Surrogate-model predictions

film of YbIn(111) (Pm-3m) on CaSc2O4(001) (Pnma)
functional: estimated r²SCAN+rVV10
remark: this method failed a lab check: work of separation
separation work: 1.29 J/m²

film of Hf2Si(001) (I4/mcm) on In(001) (I4/mmm)
functional: estimated r²SCAN+rVV10
separation work: 2.69 J/m²

film of Ho(0001) (P6_3/mmc) on Tm(10-11) (P6_3/mmc)
functional: estimated r²SCAN+rVV10
separation work: 2.36 J/m²

Pa-3 CoS2(100) on Pm-3m K3OI(100)
functional: estimated r²SCAN+rVV10
remark: this method failed a lab check: work of separation
separation work: 0.81 J/m²

film of Cr3C2(100) (Pnma) on Bi4Se3(0001) (R-3m)
functional: estimated r²SCAN+rVV10
separation work: 2.39 J/m²

Fm-3m YB12(110) on Pnnm CaBr2(110)
functional: estimated r²SCAN+rVV10
remark: this method failed a lab check: work of separation
separation work: 0.55 J/m²

film of TiB(210) (Pnma) on IrSi(101) (Pnma)
functional: estimated r²SCAN+rVV10
separation work: 3.68 J/m²

film of Ti5Al2C3(0001) (R-3m) on BaZnOS(010) (Cmcm)
functional: estimated r²SCAN+rVV10
remark: this method failed a lab check: work of separation
separation work: 1.7 J/m²

film of NbIr(101) (P4/mmm) on ScRh3(111) (Pm-3m)
functional: estimated r²SCAN+rVV10
separation work: 4.96 J/m²

film of Rh(110) (Fm-3m) on NbN(10-12) (P-6m2)
functional: estimated r²SCAN+rVV10
separation work: 5.25 J/m²

R-3m LiPb(10-11) on Pnma NiSi(011)
functional: estimated r²SCAN+rVV10
separation work: 1.85 J/m²

I4/mmm ZrAl3(001) on F-43m CdS(100)
functional: estimated r²SCAN+rVV10
remark: this method failed a lab check: work of separation
separation work: 1.44 J/m²

film of CuS(0001) (P6_3/mmc) on MnGa(001) (P4/mmm)
functional: estimated r²SCAN+rVV10
separation work: 3.28 J/m²

Ce(111) on O-ended PtCoO2(0001) (delafossite structure)
functional: estimated r²SCAN+rVV10
remark: this method has passed no lab check, and failed one on pairs that react
ideal work of separation (W_sep): 5 J/m²

film of Co(0001) (P6_3/mmc) on TaGe2(10-11) (P6_222)
functional: estimated r²SCAN+rVV10
separation work: 3.28 J/m²

film of Mo5Si3(100) (I4/mcm) on Ta3Al2C(100) (P4_132)
functional: estimated r²SCAN+rVV10
separation work: 4.44 J/m²